A fitted model's guesses for real and hypothetical materials (not first-principles results).

We ran ML-r2SCAN on NbMn2Ru [F-43m, no. 216] and found that its Fermi-level spin polarization is 30 %.

We ran ML-HSE06 on KSmSiTe4 [Fmm2] and found that its sub-bandgap reflectance is 0.187.

We ran ML-r2SCAN+U on MgFeHfVO6 [R3] and found that its magnon bandwidth W is 59 meV.

We ran ML-r2SCAN+rVV10 on ITZO glass (In:Zn:Sn = 58:33:9) (remark: a learned potential made the glass) and found that its mean number of nearest neighbours around a cation is 5.20.